ML estimates for known or invented materials (not first-principles results).

With ML-r2SCAN+U, we obtain for Sr<sub>3</sub>Ta<sub>2</sub>CrO<sub>9</sub> (P-3m1) a plasma frequency of 2.63 eV.

With ML-r2SCAN+rVV10, we obtain for Rb<sub>3</sub>SiSe<sub>3</sub> (010) (C2/c) an E<sub>surf</sub> of 0.32 J/m2.

With ML-DFT-r2SCAN, we obtain for Mg2SeO (P-4m2) (temperature: 300) an average lattice thermal conductivity κ<sub>L</sub> at 300 K without isotope scattering (Boltzmann transport equation, r2SCAN) of 20.7 W m-1 K-1.

With ML-DFT-r2SCAN, we obtain for ZnIn<sub>2</sub>SnO<sub>6</sub> (R3) a direction-averaged coefficient of linear thermal expansion (CLTE) at 300 K of 7.5 ppm/°C.

Calculations on Au<sub>3</sub>Ga(IO<sub>2</sub>)<sub>4</sub>(IO<sub>3</sub>)<sub>16</sub> (1-20) (P-1) with ML-r2SCAN+rVV10 yield an E<sub>surf</sub> of 0.47 J/m2.

With ML-DFT-HSE06, we obtain for Bi<sub>2</sub>SeS<sub>2</sub> (Pnma) a predicted band gap of 1.62 eV.

With ML-DFT-r2SCAN, we obtain for Mo<sub>5</sub>Sc<sub>2</sub> (110) (I4/mmm) a work function of 4.18 eV.

Calculations on migration of the Pd vacancy in PdTiO<sub>3</sub> (P4mm) (ion charge: 2, path: the easiest) with ML-r2SCAN on a learned potential's paths yield a migration barrier of 1.36 eV.

Calculations on Zn<sub>3</sub>TeS<sub>2</sub> (Cc) with ML-DFT-r2SCAN yield a G of 31.7 GPa.

With ML-r2SCAN+rVV10 with HSE06 band edges, we obtain for hexagonal WS<sub>2</sub>(0001) contacted by cubic NiAl(111) (remark: this method failed a lab check) a Schottky barrier Φ<sub>n</sub> of 0.55 eV.

Calculations on amorphous Ge56As5Si39 with ML-r2SCAN+rVV10 (remark: a learned potential made the glass) yield a density of 4.56 g/cm^3.

Calculations on the interface of In<sub>0.6875</sub>Ga<sub>0.3125</sub>As<sub>0.8125</sub>P<sub>0.1875</sub> with InP<sub>0.75</sub>As<sub>0.25</sub> on a (110) InP substrate with ML-HSE06 + SOC (remark: this method failed a lab check) yield a conduction band step from In<sub>0.6875</sub>Ga<sub>0.3125</sub>As<sub>0.8125</sub>P<sub>0.1875</sub> to InAs<sub>0.25</sub>P<sub>0.75</sub> of 0.20 eV.

With ML-DFT-HSE06, we obtain for Cs<sub>4</sub>SnSiTe<sub>6</sub> (P1) a predicted band gap of 1.89 eV.

Calculations on Ta<sub>2</sub>TeO<sub>6</sub> (001) (P4<sub>2</sub>/mnm) (from the bulk band edges) with ML-r2SCAN+U yield an ionisation energy of 5.10 eV.

With ML-DFT-r2SCAN, we obtain for amorphous Sb26Ge12Te37S25 (remark: a learned potential made the glass) a DC dielectric constant of 28.1.

Calculations on LiFeTeO6 (P42nm) with ML-r2SCAN+U (remark: without LO-TO splitting) yield a highest optical phonon frequency at Γ of 790 1/cm.

With ML-DFT-r2SCAN, we obtain for Mg<sub>3</sub>Cu<sub>4</sub>Pt<sub>2</sub> (P-62m) an intrinsic resistivity at 300 K of 6.9 μΩ·cm.

Calculations on YCdAsSe (01-11) (P-3) with ML-r2SCAN+rVV10 yield an ionisation energy of 4.87 eV.

With ML-r2SCAN+rVV10, we obtain for SiYON glass (24.8 at.% Si, 15.2 at.% Y, 35.4 at.% O and 24.6 at.% N) (remark: a learned potential made the glass) a density of 3.83 g/cm^3.

Calculations on Ho2CuNi3 (C2/m) with ML-DFT-r2SCAN (remark: 4f levels left out) yield a predicted band gap of 0.00 eV.

Calculations on Mg<sub>3</sub>ScTe<sub>2</sub> (100) (Cmc2<sub>1</sub>) with ML-r2SCAN+rVV10 yield a work function of 3.48 eV.

Calculations on Ba<sub>2</sub>Li<sub>2</sub>MnIrO<sub>8</sub> (P1) with ML-DFT-r2SCAN yield a clamped-ion dielectric permittivity ε(∞) of 5.97.

With ML-r2SCAN+rVV10 with HSE06 band edges, we obtain for rhombohedral Sb<sub>2</sub>TeSe<sub>2</sub>(0001) contacted by hexagonal Hf<sub>5</sub>Al<sub>3</sub>N(10-10) (remark: this method failed a lab check) a Schottky barrier Φ<sub>n</sub> of -0.10 eV.

With ML-DFT-r2SCAN, we obtain for La4Ge4MoIr (C2/m) a bulk modulus B of 78 GPa.